Task: estimate the ML-r²SCAN+rVV10 and r²SCAN result for As1 Ba2 Bi1 Ca2 O1 (I4mm, No. 107).
Answer: average energy of the polar longitudinal-optic modes 24.8 meV

Q: What does ML-r2SCAN meta-GGA give for Au5 P4 Ti3 (Pm, No. 6)?
A: The smallest principal plasma frequency is 1.75 eV.

Task: estimate the ML-r2SCAN meta-GGA result for Cu1 Mg2 Nd1 Pt4 (R-3m, No. 166).
Answer: absorptive part ε2 of the complex permittivity for 633 nm light 19.6

Q: What does ML-HSE06 hybrid DFT give for Cs1 F6 Ra1 Sc1 Ti1 (Cmm2, No. 35)?
A: The optical birefringence is 0.089.